| Crystal | Space group | Case | Method | Work function [eV] |
|---|---|---|---|---|
| Au5Ba4Cd2 | #139 | (001)-oriented surface | ML-r²SCAN | 2.5 |
| Cu6Ge2Sc | #123 | (101)-oriented surface | ML-r²SCAN | 4.1 |
| BiMgV | #129 | (111)-oriented surface | ML-r²SCAN | 3.9 |
| Ir2NiP6Ru3 | #62 | (101)-oriented surface | ML-r²SCAN | 5.1 |
| Ga10N15Nb2Y4 | #132 | (101)-oriented surface | ML-r²SCAN | 3.5 |
| NiAsSe | P213 | (100) surface | ML-r²SCAN | 4.9 |
| CdRu3W3 | #6 | (011)-oriented surface | ML-r²SCAN | 4.4 |
| Cu2Ge2Sr | #139 | (101)-oriented surface | ML-r²SCAN | 2.5 |
| Mo2Pt | #63 | (130)-oriented surface | ML-r²SCAN | 4.6 |
| ordered MoSe0.2S0.8 | #71 | (110)-oriented surface | ML-r²SCAN | 4.6 |
| Ni3Sc | #128 | (111)-oriented surface | ML-r²SCAN | 4.0 |
| As3LaY2 | #1 | (010)-oriented surface | ML-GGA-PBEsol | 3.7 |
| Mg2NZn | #123 | (100)-oriented surface | ML-r²SCAN | 3.4 |
| Al3IrLa2 | #166 | (11-26)-oriented surface | ML-r²SCAN+rVV10 | 3.2 |
| H6PtPu | #166 | (01-18)-oriented surface | ML-r²SCAN | 4.3 |
| ThCr2Si2-type Ir2Si2Y | - | (105)-oriented surface | ML-r²SCAN | 3.9 |